Surrogate-model predictions

CsCl-type TbZn(110) on orthorhombic VB(010)
functional: ML-estimated r2SCAN+rVV10
ideal work of separation (W_sep): 3.74 J/m2

P63/mmc PdTe(10-11) on Cmcm ScSi(111)
functional: ML-estimated r2SCAN+rVV10
ideal work of separation (W_sep): 1.88 J/m2

hexagonal MoN(10-10) on tetragonal BaNb4O6(001)
functional: ML-estimated r2SCAN+rVV10
ideal work of separation (W_sep): 2.03 J/m2

rhombohedral Bi(0001) on rhombohedral Sr2NI(10-14)
functional: ML-estimated r2SCAN+rVV10
remark: this method failed a lab check: work of separation
ideal work of separation (W_sep): 0.4 J/m2

hexagonal NbB2(0001) on bcc Ta(111)
functional: ML-estimated r2SCAN+rVV10
ideal work of separation (W_sep): 4.98 J/m2

Fm-3m LaSe(100) on P42/mnm SnO2(100)
functional: ML-estimated r2SCAN+rVV10
remark: this method failed a lab check: work of separation
ideal work of separation (W_sep): 2.53 J/m2

Ti(0001) on Sr-ended SrMoO3(001) (cubic perovskite structure)
functional: ML-estimated r2SCAN+rVV10
remark: this method has passed no lab check, and failed one on pairs that react
separation work: 1.92 J/m2

Pm-3m SrTl(100) on Pnma SrRuO3(010)
functional: ML-estimated r2SCAN+rVV10
ideal work of separation (W_sep): 4.13 J/m2

Pm-3m Cu3Au(100) on Pm-3m NdCd(100)
functional: ML-estimated r2SCAN+rVV10
ideal work of separation (W_sep): 3.16 J/m2